Surrogate-model predictions

We ran ML-estimated r2SCAN+rVV10 on a NdScO3(100)/Si3Ge(112) [diamond structure (110)] stack and found that its separation work is 1.93 J m-2.
When a NbP(101)/TiAlN2(001) [rock salt (100)] stack is calculated with ML-estimated r2SCAN+rVV10, the separation work is 2.27 J m-2.